The following values are all machine-learning estimates of the named functional's results, rather than calculations or measurements. Some random noise has been added.

Our ML-r²SCAN estimate of the interfacial segregation energy (energy at the preferred interface site, taking the semiconductor interior as zero) for B on a host lattice site at the HfSi (FeB type)/Ge (110) interface (remark: an idealized interface) is about -1.0 eV.
With the ML-r²SCAN functional, the interfacial dopant segregation energy for the Ta_i defect sitting between the ErSi (CrB type) film and the Ge (110) surface (remark: an idealized interface) works out to about -3.45 eV.
Here the bulk-to-interface transfer energy (dopant energy at the best interface site minus that in the semiconductor) for the Zr6FeAl2 (relaxed from COD 8104156)/Si (001) interface with a substitutional Te atom (remark: an idealized interface) is given by ML-r²SCAN as -2.4 eV.
Using ML-r²SCAN, we find that the best-site segregation energy for an extra Ag atom between lattice sites located at the Si (110)/Au2Ga (relaxed from COD 1510410) boundary (remark: an idealized interface) is -1.9 eV.
Method: ML-r²SCAN; property: segregation energy; structure: a single S atom replacing Si at the HfRu/Si (110) interface (remark: an idealized interface); value: about -2.1 eV.
For reference, the ML-r²SCAN dopant segregation energy for interstitial Li at the Si (001) face beneath a layer of a-Nb2O5 (remark: an idealized interface; a learned potential made the glass) is -1.6 eV.
Density functional theory with ML-r²SCAN puts the dopant segregation energy (positive if the dopant prefers the semiconductor interior to every interface site) for Be on a host lattice site at an interface site in the Y3Ge5 (AlB2 type with ordered vacancies)/Si (111) stack (remark: an idealized interface) at about -1.0 eV.
For a system consisting of RhBi on Si (001) with one P atom in place of a host Si atom at the interface (remark: an idealized interface), the ML-r²SCAN bulk-to-interface segregation energy is -0.7 eV.
We consider Be occupying one Ge site at the interface of Hf5Si3 on Ge (111) (remark: an idealized interface), for which the ML-r²SCAN segregation energy (dopant energy at the best interface site minus that inside the semiconductor) is -1.4 eV.
The interface segregation energy (lowest-energy interface site minus semiconductor bulk site) obtained with ML-r²SCAN for the Al_i defect at the buried interface of a-TaYO4-covered Si (001) (remark: an idealized interface; a learned potential made the glass) is -2.3 eV.
